ML estimates for known or invented materials (not calculations)

- non-crystalline Al0.61Ta0.25Si0.14O1.82: ML-DFT-r2SCAN (remark: a learned potential made the glass) estimated bandgap with tail states 3.89 eV
- cubic Cu(100)/tetragonal Pb2ZrTiO6(110) [perovskite (100)]: ML-r2SCAN+rVV10 with HSE06 band edges (remark: this method failed a lab check) Schottky barrier height for electrons 0.82 eV